Estimated by a model fitted to DFT

We ran ML-r2SCAN+rVV10 on CuGaS2 (101) on top of cubic PbTiO3 (110) and found that its interfacial work of separation is 0.79 J/m^2.
When LaMg2 (110) on top of CsF (100) is calculated with ML-r2SCAN+rVV10 (remark: this method failed a lab check: work of separation), the interfacial work of separation is 0.58 J/m^2.
We ran ML-r2SCAN+rVV10 on Ir2Si (001) on top of NbRu (101) and found that its interfacial work of separation is 4.68 J/m^2.
We ran ML-r2SCAN+rVV10 on Te2O5 (001) on top of ZnF2 (101) and found that its interfacial work of separation is 0.96 J/m^2.
We ran ML-r2SCAN+rVV10 on Fe (111) on top of Au (110) and found that its interfacial work of separation is 3.38 J/m^2.
When Al (111) on top of Ir3Si4 (100) is calculated with ML-r2SCAN+rVV10, the interfacial work of separation is 2.52 J/m^2.
When Pm-3m RuAl(100) on I4/mcm Hf2Ge(101) is calculated with ML-r2SCAN+rVV10, the interfacial work of separation is 4.92 J/m^2.
When C2/m Gd3BiO3(20-1) on Fd-3m Si(111) is calculated with ML-r2SCAN+rVV10, the interfacial work of separation is 2.37 J/m^2.